The following values are all machine-learning estimates of the named functional's results, rather than calculations or measurements. Some random noise has been added.

The short answer is that the estimated r2SCAN relaxed separation work (lower of the values for leaving the impurity on the film or on the substrate) for the Cu(001)/Al-terminated V2AlC(0001) interface with a sheet density of 7.0e14 chromium atoms per cm² (remark: not checked against measurements) is 2.3 J m⁻².
When Sb on N's site next to interstitial Ti in h-BN (P63/mmc) is treated with estimated HSE06, the binding energy (positive if they attract) (between neutral defects) is about 0.4 eV.
The value we adopt for the estimated HSE06 binding energy (positive if they attract) (between neutral defects) of Si on Ga's site next to Y on In's site in InGaZnO4 (P2/m, an ordered alloy) is 0.7 eV.
Estimated r2SCAN+rVV10 work of adhesion (energy per area to part the interface into relaxed surfaces, leaving the impurity where the energy is lower) for the Rh(111)/Sr-terminated SrHfO3(101) junction incorporating chromium at a coverage of 0.86 ML (remark: this method failed a lab check: a work of adhesion's change between two substrates): 1.7 J m⁻².
The estimated r2SCAN number for the work of separation after relaxation of Tl(0001) on Li2SiO3(100) with 4.0 atoms/nm² of nitrogen where the two meet (remark: not checked against measurements) is 0.3 J m⁻².
With exchange and correlation described by estimated r2SCAN+rVV10, the relaxed separation work for the Tl(0001)/TaC(001) interface with 5.0e14 atoms/cm² of sulfur (remark: this method has passed no lab check, and failed one on pairs that react) is about 1.0 J m⁻².
Estimated r2SCAN relaxed adhesion energy (work per area to split the interface, minimized over which surface keeps the impurity) for Cr(110) on ZnO(10-10) with 8.0e14 magnesium atoms per square centimetre between them (remark: not checked against measurements): 2.04 J m⁻².
The estimated r2SCAN+rVV10 data give the film-substrate work of separation (including relaxation, with the impurity remaining on the surface where it is more stable) for the Sn(100)/Ni2Si(210) boundary decorated with 4.0e14 boron atoms per square centimetre (remark: this method has passed no lab check, and failed one on pairs that react) as 1.7 J m⁻².
The estimated HSE06 prediction for the E_bind (neutral pair from neutral constituents, isolated defects minus complex) of W on Cu's site next to interstitial H in Cu2O (Pn-3m) is 2.3 eV.
